A fitted model's guesses for known or invented materials (not first-principles results):

Q: What does ML-r2SCAN+rVV10 give for bilayer AuCoTeO6 (remark: this method failed a lab check)?
A: The work of separation is 0.46 J m⁻².

Task: estimate the ML-r2SCAN+rVV10 result for the WSe2 homobilayer (remark: this method failed a lab check).
Answer: work of separation 0.35 J m⁻²

Task: estimate the ML-r2SCAN+rVV10 result for the Ce2TeI2 homobilayer (remark: this method failed a lab check).
Answer: work of separation 0.21 J m⁻²

Task: estimate the ML-r2SCAN+rVV10 result for the SiAl homobilayer (remark: this method failed a lab check).
Answer: work of separation 0.33 J m⁻²

Q: What does ML-r2SCAN+rVV10 give for the La2Se2S homobilayer (remark: this method failed a lab check)?
A: The work of separation is 0.31 J m⁻².

Q: What does ML-r2SCAN+rVV10 give for bilayer LuOCl (remark: this method failed a lab check)?
A: The work of separation is 0.29 J m⁻².

Task: estimate the ML-r2SCAN+rVV10 result for bilayer MgSO3(H2O) (remark: this method failed a lab check).
Answer: work of separation 0.44 J m⁻²

Q: What does ML-r2SCAN+rVV10 give for the InAgCl4 homobilayer (remark: this method failed a lab check)?
A: The work of separation is 0.22 J m⁻².